Estimates, from a fitted model

Columns: ML-estimated fundamental band gap [electron volts]; ML-estimated total thermal conductivity [W/m·K]; ML-estimated T_m [K]; ML-estimated characteristic Debye temperature [K]; ML-estimated heat of formation [eV/atom]
Mg3Sb0.5Bi1.5: 0.13, 1.20, 1098, 180, -0.37
NaNb2AsS10: 1.8, 1.40, 903, 240, -0.70
Cr0.05Mn0.95H2NBr2: 2.7, 1.88, 674, 200, -0.72
Sr0.9Ba0.1Cu2O2: 3.2, 1.31, 1530, 280, -1.58
PrCsTe3O8: 3.4, 1.01, 1178, 230, -1.84
Ba3BAsS7: 2.6, 0.87, 1282, 220, -1.47
La3Ga0.6Al0.4CuSe7: 1.9, 0.79, 1488, 240, -1.69
Ag2H4Hg: 2.3, 7.7, 489, 180, 0.18
AgErEuO3 (Pnma, No. 62): 2.2, 2.32, 1797, 290, -2.83
KRbTe2Zn: 2.7, 0.78, 1018, 150, -1.00
CrTe0.9Se0.1O4: 2.6, 4.77, 1438, 460, -1.66
K2SiZnSe4: 3.1, 0.89, 1056, 200, -1.09
TaRbSe2O7: 4.5, 1.53, 1145, 260, -1.83
CsCeSeS: 2.4, 1.09, 1706, 190, -2.09
Li2Al2GeS6 (Cc): 3.8, 2.79, 1165, 350, -1.18
Tl4Sn0.1Te3Pb0.9: 0.21, 0.498, 885, 120, -0.30
Ce4Tb3LuO12: 2.8, 2.31, 2459, 380, -3.86
Sr3In0.91Co1.09O6: 1.9, 1.61, 1827, 380, -2.46
In2CdSe2S2: 1.9, 2.37, 1282, 200, -0.73
Cd0.95V0.05Bi2S4: 1.3, 0.86, 1069, 180, -0.43
MgTi2(AsO5)2: 3.2, 3.20, 1409, 540, -2.42
Mo3Sc2S12: 1.6, 2.59, 1136, 240, -0.93
Ho1.7Bi0.3O3: 3.5, 1.89, 2153, 370, -3.41
Cu1.85Ni0.15O: 2.4, 3.61, 1452, 200, -0.64
ZnCd2O3: 2.7, 6.7, 1582, 330, -1.46
Zn3S4Hg2Se (I-4m2): 1.6, 1.10, 1349, 230, -0.65
Dy3Ga0.95In0.05S6: 2.8, 1.55, 1647, 290, -1.98
SnHgLi2Se4 (Pc, No. 7): 1.5, 1.30, 975, 190, -0.75
Ba3Zr2Mo0.75W0.25O9: 1.7, 3.62, 2324, 480, -3.30
Lu0.38O4Pr0.62V: 3.4, 5.6, 1962, 390, -3.13
Co2Sr2Te2O3: 0.9, 4.70, 1489, 240, -1.71
SiAl: 0.79, 23.2, 956, 500, 0.00